Predictions of a model fitted to DFT for possibly hypothetical materials.

ML-RPBE gives rhombohedral Al8TiC7(10-14) surface [R-3m, No. 166] an energy of hydrogen adsorption with the revised Perdew–Burke–Ernzerhof (RPBE) functional of -0.9 eV.
ML-HSE predicts that triclinic Ba2P2O7 (dibarium pyrophosphate) [P1, No. 1] has a predicted VBM–CBM gap of 6.9 eV.
ML-r²SCAN gives amorphous SiO2/HfO2 with a mixed-oxide dipole layer (50% B, 50% Ge) (remark: a learned potential made the glass; this method failed a lab check; the HfO2 is largely crystalline) a V_t shift of -0.15 V.
ML-r²SCAN gives an isolated Ga solute atom in Rh (elemental rhodium) a solution energy referenced to the solute's elemental chemical potential of -1.2 eV.
ML-HSE predicts that Nb substituting for Ti in titanite (calcium titanosilicate) [C2/c, No. 15] (remark: further charges may be stable) has a transition level ε(0/-) measured from the VBM of 4.7 eV.
ML-r²SCAN with HSE06's shift gives amorphous 29Al2O3-45.2ZrO2-25.8TiO2 (mol%) (remark: a learned potential made the glass; this method failed a lab check) a predicted Tauc optical gap of 4.4 eV.
ML-r²SCAN predicts that monoclinic Ga3Al5Ge6BiAs9(10-3) surface [Cm, No. 8] has a surface formation energy of 0.8 J/m^2.
ML-r²SCAN+rVV10 gives Cs3Zr2I9 [P63/mmc] an effective mass of a hole (m*_h) of 2.5 m_e.
ML-r²SCAN+rVV10 predicts that tetragonal Rh2Ag2Ba(101) surface [I4/mmm, No. 139] has a vacuum work function of 2.6 eV.
ML-r²SCAN+rVV10 predicts that monoclinic Ag3RbSe2 [C2/m, No. 12] has an effective mass of a hole (m*_h) of 0.7 m_e.
ML-r²SCAN gives hexagonal ZnPtTi(10-13) surface [P63/mmc, No. 194] a vacuum work function of 4.1 eV.
ML-r²SCAN+rVV10 with HSE06 band edges predicts that Co(0001) on Na2O(111) (antifluorite structure) has an electron injection barrier of 2.5 eV.